| compound | symmetry | theory | result |
|---|---|---|---|
| LaAsO4 | R3 | ML-r²SCAN, quasi-harmonic to first order | mean linear thermal expansion at 300 K by r2SCAN 5 10⁻⁶/K |
| Cd(0001) on Al2O3(11−20) (corundum structure) | - | ML-r²SCAN+rVV10 with HSE06 band edges | electron barrier 2.6 eV |